ML estimates for real and hypothetical materials (not first-principles results).

Formula & Symmetry & Case & Functional & Result \\
\hline
triclinic FrTaSiS$_5$ & P$\bar{1}$ & - & ML-HSE06 hybrid DFT & electronic part of the relative permittivity (ε$_{el}$) 5.82 \\
tetragonal Rh$_2$Ga$_3$ & I4/m & (310) surface & ML-BEEF-vdW, on RPBE's structures & O adsorption energy (BEEF-vdW) 0.19 eV \\